Wherever a method is named below, the value is a machine-learned estimate of what it would give, not a calculation or measurement. Some random noise has been added.

[ML-predicted HSE] The binding energy (positive = bound) for neutral defects for substitutional silicon adjacent to substitutional palladium (SiGe–PdGe) in diamond-cubic germanium (Fd-3m) is 0.1 eV.
Result for the defect in silicon-I made by adding the Pt interstitial to a vacancy decorated with three Be on adjacent substitutional sites, ML-predicted HSE level, sequential binding energy (energy with which the preformed neutral cluster holds one further neutral interstitial): 3.9 eV.
With the ML-predicted HSE functional, the binding energy (positive if they attract) (between neutral defects) for the Pt–S complex (Ptᵢ–Sᵢ) in zincblende SiGe (an ordered alloy) works out to about 1.2 eV.
In this work, the complex binding energy (neutral defects, energy released on pairing) for interstitial vanadium complexed with interstitial iron in zinc blende SiGe (No. 216, an ordered alloy) at the ML-predicted HSE level is 1.2 eV.
